Machine-learning estimates, not calculations

formula; functional; remark; ideal work of separation (W_sep) [J m⁻²]
Hf₃Ge₂(100) on an AgInSe₂(110) substrate; estimated r2SCAN+rVV10; this method failed a lab check: work of separation; 2.3
IrO₂(101) on a TaNi₂(001) substrate; estimated r2SCAN+rVV10; -; 3.5
P-4m2 Ga2AsP(100) [zincblende (110)] on Pnma NdGaO3(100); estimated r2SCAN+rVV10; -; 1.5
Zr₅Al₃C(10-10) on a Nb₂Se₃(10-1) substrate; estimated r2SCAN+rVV10; -; 1.5
In₂Ge₂O₇(010) on a RbTbSe₂(0001) substrate; estimated r2SCAN+rVV10; -; 0.6
Cmcm SrSn(010) on R-3m ScAlCO(10-11); estimated r2SCAN+rVV10; this method failed a lab check: work of separation; 1.2
HfO₂(001) (Pbca) on a SrCaSn(100) substrate; estimated r2SCAN+rVV10; -; 1.3
Zr₃O(11-23) on a WC(11-20) substrate; estimated r2SCAN+rVV10; -; 4.6
I4/m Ti5Se4(100) on C2/m MgV2O6(001); estimated r2SCAN+rVV10; this method failed a lab check: work of separation; 0.9
TiSi(210) on a SiO₂(001) (P4₁2₁2) substrate; estimated r2SCAN+rVV10; this method failed a lab check: work of separation; 2
PtCoO₂(0001) on an InAs(111)A substrate; estimated r2SCAN+rVV10; this method failed a lab check: work of separation; 3.8
Be(0001) on a SrWO₄(001) substrate; estimated r2SCAN+rVV10; this method failed a lab check: work of separation; 0.5
FePt(101) on a hexagonal MoTe₂(0001) substrate; estimated r2SCAN+rVV10; this method failed a lab check: work of separation; 1.1
NaF(100) on a Cs₂P₃(001) substrate; estimated r2SCAN+rVV10; -; 0.2
monoclinic MoTe₂(001) on a GaGeTe(0001) substrate; estimated r2SCAN+rVV10; this method failed a lab check: work of separation; 0.2
ScRh₃(100) on a Tm₂O₂S(0001) substrate; estimated r2SCAN+rVV10; this method failed a lab check: work of separation; 2.2